Values estimated by a neural network for possibly hypothetical materials

We ran ML-r2SCAN+U on Sr and W on each other's sites in Sr2CaW3F18 [C2/c] (charge: 0) and found that its energy to exchange two nearby atoms is 3.03 eV. We ran ML-r²SCAN on rhombohedral TmTiSi2AgPt5 [R-3m, no. 166] and found that its bulk modulus is 176 GPa. When tetragonal SrYNi4P4 [P4/mmm, no. 123] is calculated with ML-r²SCAN, the plasma frequency is 4.18 eV. When Sc vacancy in TlScO2 [Pmmn] is calculated with ML-r2SCAN with HSE06 band edges (remark: further charges may be stable), the transition level above valence band (0/-1) is 0.03 eV. We ran ML-HSE06 on rhombohedral CsIr(SeO4)2 [R-3, no. 148] and found that its energy of formation is -0.84 eV/atom. When O migration by the vacancy mechanism in SrMgRu2O8 [P-3m1] (charge: -2, path: the easiest) is calculated with ML-r2SCAN on a learned potential's paths, the migration barrier is 0.56 eV. When migration of the Zn interstitial in orthorhombic ZnSnN2 (zinc tin nitride) [Pna2_1, no. 33] (ion charge: 2, path: the easiest) is calculated with ML-r2SCAN on a learned potential's paths, the migration barrier is 0.54 eV. When an a-Hf0.7Sc0.3O1.85/GaN stack is calculated with ML-r2SCAN with hybrid band edges (remark: a learned potential made the glass; this method failed a lab check), the electron barrier is 1.83 eV.